{"formula": "Mg3ZnS4", "sg": "P-43m", "case": "P on S's site", "xc": "ML-r2SCAN with HSE06 band edges", "remark": "further charges may be stable", "acceptor level (0/1−) above Ev [eV]": 1.9}
{"formula": "CaCuAs", "sg": "P63/mmc", "case": "Cu antisite on the Ca site", "xc": "ML-DFT-HSE06", "remark": "further charges may be stable", "acceptor level (0/1−) above Ev [eV]": 0.0}
{"formula": "Cs2Te3", "sg": "Cmc21", "case": "P substituting for Te", "xc": "ML-r2SCAN+rVV10 with HSE06 band edges", "remark": "further charges may be stable", "acceptor level (0/1−) above Ev [eV]": 1.1}
{"formula": "ScAsO3", "sg": "R-3", "case": "N on O's site", "xc": "ML-DFT-HSE06", "remark": "further charges may be stable", "acceptor level (0/1−) above Ev [eV]": 1.5}
{"formula": "CdP2", "sg": "I4122", "case": "Ge substituting for P", "xc": "ML-DD-RSH-CAM", "remark": "further charges may be stable", "acceptor level (0/1−) above Ev [eV]": 0.4}
{"formula": "MgIn4P4Se", "sg": "R3m", "case": "C substituting for P", "xc": "ML-DD-RSH-CAM", "remark": "further charges may be stable", "acceptor level (0/1−) above Ev [eV]": 0.0}
{"formula": "Ga(IO3)3", "sg": "P63", "case": "Cr substituting for Ga", "xc": "ML-r2SCAN with HSE06 band edges", "remark": "further charges may be stable", "acceptor level (0/1−) above Ev [eV]": 4.0}
{"formula": "HgSe", "sg": "P3221", "case": "Li substituting for Hg", "xc": "ML-r2SCAN+rVV10 with HSE06 band edges", "remark": "further charges may be stable", "acceptor level (0/1−) above Ev [eV]": 0.2}
{"formula": "TaNbTe4Se4", "sg": "P1", "case": "N substituting for Te", "xc": "ML-DFT-HSE06", "remark": "further charges may be stable", "acceptor level (0/1−) above Ev [eV]": 0.4}
{"formula": "Y5As2O10Br", "sg": "C2/m", "case": "Y self-interstitial", "xc": "ML-r2SCAN+rVV10 with HSE06 band edges", "remark": "further charges may be stable", "acceptor level (0/1−) above Ev [eV]": 3.4}
{"formula": "Rb2CaCe2S6", "sg": "C2/m", "case": "S on Ce's site", "xc": "ML-r2SCAN+rVV10 with HSE06 band edges", "remark": "further charges may be stable", "acceptor level (0/1−) above Ev [eV]": 1.8}
{"formula": "Cs4Pb9", "sg": "P21/c", "case": "Pt substituting for Cs", "xc": "ML-DFT-HSE06", "remark": "further charges may be stable", "acceptor level (0/1−) above Ev [eV]": 0.2}